# Output of a DFT surrogate for known or invented materials (not calculations)

Task: estimate the ML-r²SCAN result for Ag10Cu12Er9Ga8Sn12 (Cmm2).
Answer: Young's modulus of elasticity 121 GPa

Q: What does ML-r²SCAN give for CoGaIn (Imma)?
A: The width of the energy range where the principal components of Re ε differ in sign is 0.000 eV.

Task: estimate the ML-r²SCAN result for Ba6InNi2 (Immm).
Answer: volume-normalised absorption cross-section of a small spherical particle in water over 400–700 nm 25.9 μm²/μm³

Q: What does ML-r2SCAN+rVV10 shifted to the HSE06 gap give for Cu2Se5Sr2U (C2/m)?
A: The estimated absorption onset relative to the band gap is 0.255 eV.

Q: What does ML-r²SCAN give for Sc2SiRh3 (Cmmm)?
A: The ε″ (interband, 5 eV) is 13.5.

Task: estimate the ML-r2SCAN+rVV10 shifted to the HSE06 gap result for C12H8ZnMo3N4O11 (P-1).
Answer: estimated absorption onset relative to the band gap 0.076 eV

Task: estimate the ML-r²SCAN result for AgF7Na3 (Cm).
Answer: magnetic moment 0.009 μB per atom

Task: estimate the ML-r²SCAN result for N18Na8Pa9 (P-31m).
Answer: average volume per atom 15.8 A^3/atom

Task: estimate the ML-r2SCAN+U result for ZnFeSn2O6 (R3) (at 300 K).
Answer: thermal diffusivity due to phonons 2.04 mm²/s

Task: estimate the ML-r2SCAN+rVV10 result for HISeTh (R3m).
Answer: hole density-of-states effective mass 4.2 m₀

Q: What does ML-r2SCAN with HSE06 band edges give for a substitutional Mg impurity at the Y site in F3Y (P6_3/m) (remark: further charges may be stable)?
A: The (−/0) level's depth below the conduction band minimum is 6.90 eV.

Task: estimate the ML-r²SCAN result for Al15Hf3Ni3Pt2Rh6 (P3m1).
Answer: electronic DOS at the Fermi energy 0.308 per eV per atom

Q: What does ML-r²SCAN give for Ca2GeP3Rh4 (P-4m2)?
A: The ε″ (interband, 1.5 eV) is 22.6.

Q: What does ML-r²SCAN give for Ca3Cu4Si4 (P-4m2)?
A: The resistivity × MFP, worst axis is 19.7 ×10⁻¹⁶ Ω m².

Task: estimate the ML-r²SCAN result for TaPt8As4 (P21/c).
Answer: ρλ along the most favorable axis 21.9 ×10⁻¹⁶ Ω m²

Q: What does ML-r²SCAN give for TiRhPd (P63/mmc)?
A: The Fermi-level density of states is 0.71 per eV per atom.

Q: What does ML-r²SCAN give for Zn6Rh2N (Fm-3m)?
A: The average volume per atom is 13.2 A^3/atom.

Task: estimate the ML-r2SCAN+U result for Ba3Ga2MnO8 (P-3m1).
Answer: magnetic moment 0.001 μB per atom

Task: estimate the ML-r²SCAN result for CGa12O18Y3 (Cc) (evaluated at temperature T = 300 K).
Answer: median mean free path Λ of thermal energy carriers 36.1 nm

Task: estimate the ML-HSE06 with spin–orbit coupling result for a ZnxCd1−xSe (x = 0.5625)/In0.375Al0.3125Ga0.3125As heterostructure, (110) orientation, at the in-plane lattice constant of InP.
Answer: estimated band gap of the first layer 1.76 eV

Task: estimate the ML-r²SCAN result for Y6Al4Ni3Pt7 (I4/m).
Answer: ε″ (interband, 1.25 eV) 28.0

Task: estimate the ML-r2SCAN shifted to the HSE06 gap result for Bi5Ir2O30Pt3Sb3V2 (Cmcm).
Answer: optical absorption coefficient for vertical transitions at a wavelength of 589 nm 4.5 per μm

Q: What does ML-r²SCAN give for AuBa2Ge4Rh3 (P-4m2)?
A: The Debye temperature TD is 189 K.

Q: What does ML-HSE06 give for CoErNd2O6 (R-3)?
A: The reflectivity below the band gap is 0.133.